Predictions of a model fitted to DFT for materials that may not exist (not calculations):

- VCoSi on a Si (001) substrate: ML-r²SCAN interface energy 1.66 J/m²
- ZrNi$_{3}$ on a GaN (0001) substrate: ML-r²SCAN interface energy 1.41 J/m²